Approximate values from a learned model (not calculations).

## glassy Te-Ge-Sb-As (23 at.% Ge, 23 at.% Sb and 22 at.% As, balance Te)
ML-r²SCAN with HSE06's shift results
remark: a learned potential made the glass; this method failed a lab check
predicted Tauc gap: 0.45 eV

## glassy yttrium boron hafnium germanium oxide (Y0.59B0.22Hf0.12Ge0.07O1.595)
ML-r²SCAN with HSE06's shift results
remark: a learned potential made the glass; this method failed a lab check
predicted Tauc gap: 5.60 eV

## amorphous Hf47La32Sr21 oxide
ML-r²SCAN with HSE06's shift results
remark: a learned potential made the glass; this method failed a lab check
predicted Tauc gap: 5.37 eV

## amorphous Zr77Y17Mo6 oxide
ML-r²SCAN with HSE06's shift results
remark: a learned potential made the glass; this method failed a lab check
predicted Tauc gap: 4.30 eV